A fitted model's guesses for known or invented materials.

Q: What does ML-r2SCAN meta-GGA give for hexagonal Hf2Mn2Nb5Si5 (P-6)?
A: The ρ(300 K) is 103 μΩ cm.

Task: estimate the ML-r2SCAN meta-GGA result for Sc8U3Ti3At2 (Pm).
Answer: ρ(300 K) 227 μΩ cm

Q: What does ML-r2SCAN meta-GGA give for orthorhombic Ba2CaSn7PtRh (Imm2)?
A: The ρ(300 K) is 45 μΩ cm.

Q: What does ML-r2SCAN meta-GGA give for trigonal Sn4C3O (P3)?
A: The ρ(300 K) is 22 μΩ cm.

Task: estimate the ML-r2SCAN meta-GGA result for orthorhombic NbSiMo7 (Immm).
Answer: ρ(300 K) 18 μΩ cm

Task: estimate the ML-r2SCAN meta-GGA result for trigonal Zr3HfPtB7 (P3m1).
Answer: ρ(300 K) 22 μΩ cm

Task: estimate the ML-r2SCAN meta-GGA result for orthorhombic CaLa4P5 (Immm).
Answer: ρ(300 K) 81 μΩ cm

Q: What does ML-DFT (PBEsol) give for orthorhombic Sc4Al2N (Cmmm)?
A: The ρ(300 K) is 52 μΩ cm.

Task: estimate the ML-PBEsol+SOC result for tetragonal PrTa10Ge8Bi (I4/m).
Answer: ρ(300 K) 74 μΩ cm

Q: What does ML-r2SCAN meta-GGA give for SrC2Ge2 (I4/mmm)?
A: The ρ(300 K) is 23 μΩ cm.

Task: estimate the ML-r2SCAN meta-GGA result for cubic Pr12Ni6Ge (Im-3).
Answer: ρ(300 K) 240 μΩ cm

Q: What does ML-PBEsol+SOC give for trigonal ThZr2C3 (P-3m1)?
A: The ρ(300 K) is 35 μΩ cm.

Task: estimate the ML-DFT (PBEsol) result for orthorhombic LiAgZn14 (Amm2).
Answer: ρ(300 K) 8 μΩ cm

Q: What does ML-r2SCAN meta-GGA give for Y6CdTe8 (Fm-3m)?
A: The ρ(300 K) is 46 μΩ cm.

Q: What does ML-DFT (PBEsol) give for La2B3Bi2 (Cmmm)?
A: The ρ(300 K) is 39 μΩ cm.

Task: estimate the ML-r2SCAN meta-GGA result for monoclinic BiGeSe (C2/m).
Answer: ρ(300 K) 78 μΩ cm